Estimates, from a fitted model

# ML-estimated band gap [eV]; ML-estimated θ_D [K]; ML-estimated static dielectric constant; ML-estimated formation enthalpy [eV/atom]; ML-estimated melting point [K]
RbSnBiS3.88Te0.12 is 1.59 180 25.6 -0.70 936
Rb3Ce2B3O9 is 3.55 320 8.9 -2.97 1524
BaCdZrS4 is 2.30 250 19.6 -1.72 1439
RbSbSe2O8 is 3.97 250 9.7 -1.26 915
Cs1.56Mg3.26Ti4.74O16 is 3.48 520 18.0 -3.07 1655
RbYHgSe3 is 2.44 170 13.9 -1.39 1235
Cd5Ho8Mn4Te21 is 1.05 170 16.3 -1.02 1315
SnSi0.98Ge0.02Te3 is 0.68 150 23.0 -0.23 835
La3AsH2S5 is 2.26 270 16.1 -1.69 1357
AgInGe0.94Si0.06Se4 (I-4) is 1.77 190 11.0 -0.43 988
CsGa(MnS3)2 is 2.15 230 9.3 -0.97 1177
Cl4GaHg2Sb is 2.68 130 14.2 -0.87 522
Pt2SO7 is 2.07 280 7.1 -0.87 946
Rb9SmTe6 is 2.39 120 7.1 -1.25 1132
Cu0.95Co0.05O is 1.40 340 12.3 -0.80 1314
Sm2O0.75S0.25Cl4 is 4.69 240 11.9 -2.89 1142